Surrogate-model predictions

formula & space group & case & functional & remark & result \\
\hline
monoclinic ZrO2 & - & nearest-neighbor pair of a vacant Zr site and Be on the Zr site & ML-estimated HSE06 & shallow levels aren't counted & location of ε(-1/-2) above the valence band edge 1.66 eV \\
alpha-quartz SiO2 & - & Cd on Si's site next to O on Si's site & ML-estimated HSE06 & - & association energy for Cd_Si(-1) + O_Si(+1) → Cd_Si–O_Si(0) 2.7 eV \\
diamond-cubic Ge & Fd-3m & nearest-neighbor pair of Zn replacing a Ge atom and Si in place of one Ge atom & estimated HSE06 & - & binding energy (positive if they attract) (Fermi level at mid-gap) -0.05 eV \\
4H-SiC & P63mc & Be-on-Si substitution next to an extra Li atom between lattice sites & estimated HSE06 & shallow levels aren't counted & thermodynamic charge transition level (0/-1) from the valence band 0.49 eV \\
HfZrO4 & Pc & complex of Y replacing a Hf atom and a Li_i interstitial, an ordered alloy & ML-predicted HSE06 & - & binding energy (positive if they attract) (between neutral defects) 4.9 eV \\
monoclinic HfO2 & P21/c & one F atom in an interstitial position adjacent to substitutional Nb on the Hf site & estimated HSE06 & - & complex binding energy, Nb_Hf(-1) + F_i(-1) → Nb_Hf–F_i(-2) -0.03 eV \\
2H-AlN & - & Te_N-H_i pair & surrogate HSE06 & - & binding energy of the +2 complex -0.05 eV \\
C & Fd-3m & 1NN complex of the Be_C substitutional defect with an extra Cu atom between lattice sites & ML-HSE06 & - & charge-conserving binding energy for Be_C(-1) + Cu_i(+1) → Be_C–Cu_i(0) 3.17 eV \\
Si & - & interstitial N paired with a substitutional vanadium dopant & ML-estimated HSE06 & shallow levels aren't counted & transition level above valence band (+1/0) 0.05 eV \\
wurtzite GaN & - & complex of P on the N site and substitutional Si on the N sublattice & surrogate HSE06 & shallow levels aren't counted & ε(+2/+1) above the valence band maximum 0.64 eV \\
rutile GeO2 & P42/mnm & As_Ge substitution next to a Fe atom occupying a Ge site & surrogate HSE06 & - & association energy for As_Ge(+1) + Fe_Ge(+1) → As_Ge–Fe_Ge(+2) -0.2 eV \\
bromellite (BeO) & - & vanadium interstitial next to a missing Be atom & ML-predicted HSE06 & - & binding energy (positive if they attract) (between neutral defects) 11.93 eV \\
rutile TiO2 & - & one Na atom in place of a host Ti atom in the first coordination shell of Ta substituting for Ti & surrogate HSE06 & shallow levels aren't counted & transition level below conduction band (0/-2) 2.61 eV \\
Si3N4 & - & vacancy-assisted As on N sites (with V_N), q = -1, β-phase & surrogate r2SCAN & - & kinetic barrier to long-range diffusion 4.85 eV \\
rhombohedral LaAlO3 & R-3c & substitutional Y on the La site paired with an interstitial Ni atom at nearest-neighbour distance & ML-estimated HSE06 & - & stabilization energy of the pair in Y_La(0) + Ni_i(+2) → Y_La–Ni_i(+2) 0.28 eV \\
SiGe, ordered as zinc blende (the real alloy is random) & - & Be at an interstitial site and the B_Ge substitutional defect on neighbouring sites & ML-estimated HSE06 & - & binding energy (positive if they attract) (B_Ge(-1) + Be_i(0) → B_Ge–Be_i(-1)) 0.32 eV \\
beta-Ga2O3 & C2/m & Hf on Ga's site next to Se on O's site & surrogate HSE06 & - & binding energy for E_F pinned at the conduction band's bottom -0.4 eV \\
2H-WS2 & P63/mmc & substitutional titanium on the tungsten sublattice beside a bromine atom occupying a sulfur site & surrogate HSE06 & shallow levels aren't counted & energy of the 0/-1 transition above the valence band top 0.18 eV \\
α-Al2O3 & - & Ag on Al's site next to interstitial Cr & ML-HSE06 & - & complex binding energy for total charge -1 1.39 eV \\
ZnTe & - & In in interstitial configuration carrying total charge +1, zinc-blende & estimated HSE06 & - & hopping barrier for long-range diffusion 1.08 eV \\
bixbyite In2O3 & Ia-3 & nearest-neighbor pair of substitutional Mo on the In sublattice and a Cl atom occupying an O site & ML-HSE06 & shallow levels aren't counted & location of ε(+4/+3) above the valence band edge 1.24 eV \\
BAs & - & vacancy-assisted Nb on B sites (with V_B) [+2], zinc-blende & estimated r2SCAN & - & hopping barrier for long-range diffusion 3.94 eV \\
hafnon, HfSiO4 & - & C_Hf-Ta_Si complex & ML-HSE06 & - & binding energy of the pair in charge state -2 2.45 eV \\
orthorhombic Si2N2O & - & Y_i [+1] & ML-predicted r2SCAN & - & long-range migration barrier 0.98 eV \\
bulk hexagonal BN & - & complex of magnesium at a boron site and tin replacing a boron atom & ML-predicted HSE06 & - & complex binding energy for total charge +2 0.41 eV \\
hexagonal La2O3 & - & first-neighbour pair formed by the Zr-on-La substitution and interstitial Na & ML-estimated HSE06 & - & energy gain upon Zr_La(-1) + Na_i(-1) → Zr_La–Na_i(-2) 0.35 eV \\
InGaZnO4 & P2/m & one La atom in place of a host Ga atom immediately neighbouring Zr substituting for In, an ordered alloy & ML-HSE06 & - & binding energy (positive if they attract) (La_Ga(0) + Zr_In(+1) → La_Ga–Zr_In(+1)) 0.16 eV \\
zinc-blende GaAs & - & substitutional Si on the Ga site and Se on the As sublattice on neighbouring sites & ML-HSE06 & - & complex binding energy, Se_As(+1) + Si_Ga(+1) → Se_As–Si_Ga(+2) -0.57 eV \\
wurtzite ZnO & - & Li_i interstitial beside a Be_i interstitial & ML-predicted HSE06 & - & binding energy at E_F = mid-gap -0.85 eV \\
cubic Sc2O3 & - & Fe at an interstitial site and Zr occupying one Sc site side by side & surrogate HSE06 & - & charge-conserving binding energy for Zr_Sc(+1) + Fe_i(+1) → Zr_Sc–Fe_i(+2) -0.21 eV \\